Ag5InF8 (space group C2/m) was studied in ML-DFT-r2SCAN, where its CBM effective mass equals 0.49 m₀.